Surrogate-model predictions for known or invented materials (not calculations):

K0.5Ag0.5Nb0.75Sb0.25O3/Ca0.5Pb0.5Sn0.5Ti0.5O3 heterojunction, pseudomorphic on SrHf0.5Sn0.5O3(001) by an ML model of a dielectric-dependent hybrid + spin-orbit coupling (remark: this method failed a lab check) → hole barrier from K0.5Ag0.5Nb0.75Sb0.25O3 into Ca0.5Pb0.5Sn0.5Ti0.5O3 -0.78 eV
KNbO3/CaZrO3 heterojunction, pseudomorphic on SrZr0.25Ti0.75O3(001) by an ML model of a dielectric-dependent hybrid + spin-orbit coupling (remark: this method failed a lab check) → hole barrier from KNbO3 into CaZrO3 0.43 eV
β-(AlxGa1−x)2O3 (x = 0.375)/β-Al0.25In0.25Ga1.5O3 heterojunction, pseudomorphic on β-Al1.5In0.5O3(010) by an ML model of a dielectric-dependent hybrid + spin-orbit coupling (remark: this method failed a lab check) → hole barrier from β-Al0.75Ga1.25O3 into β-Al0.25In0.25Ga1.5O3 0.00 eV
CaSnO3/Ba0.5Pb0.5TiO3 on KNbO3(001) by an ML model of a dielectric-dependent hybrid + spin-orbit coupling (remark: this method failed a lab check) → hole barrier from CaSnO3 into Ba0.5Pb0.5TiO3 -1.68 eV